We used a machine-learned model to estimate what the named method would give for every value below; these are not calculations or measurements. Some random noise has been added.

According to estimated r²SCAN, the segregation energy (dopant energy at the best interface site minus that inside the semiconductor) for beryllium on a host lattice site at the buried interface of Mo₃Ga-covered Si(100) (remark: an idealized interface) equals -2.4 eV.
The solute segregation energy (energy with the dopant at its preferred interface site less that with it in the semiconductor) that estimated r²SCAN assigns to the boron-on-Si substitution at an interface site in the NbIr/SiGe(100) stack (remark: an idealized interface) is -0.7 eV.
At the estimated r²SCAN level, the interface segregation energy (lowest-energy interface site minus semiconductor bulk site) for an interstitial nickel atom where Ir₂Si meets Si(110) (remark: an idealized interface) is -1.65 eV.
Going by estimated r²SCAN, the interface segregation energy (lowest-energy interface site minus semiconductor bulk site) for the a-Ga₂O₃/Si₃Ge(001) interface with an interstitial platinum atom (remark: an idealized interface; a learned potential made the glass) should be -0.3 eV.
Based on estimated r²SCAN, the best-site segregation energy (interface minus semiconductor interior) for a single boron atom replacing Si located at the Si(100)/TaIr₃ boundary (remark: an idealized interface) is estimated at about -0.4 eV.
[estimated r²SCAN] The interfacial segregation energy for one manganese atom in an interstitial position in the interfacial region of PtGe₂/Si(110) (remark: an idealized interface) is about -2.1 eV.
